formula & symmetry & system & method & remark & result \\
\hline
BaMgSe2 & Pnma & (210) surface & ML-DFT-r2SCAN & - & ionization potential (IP) 4.99 eV \\
Lu₃Nb gate on a-Al₂O₃ & - & - & ML-DFT-r2SCAN & a learned potential made the glass & unrelaxed work of separation 4.10 J m-2 \\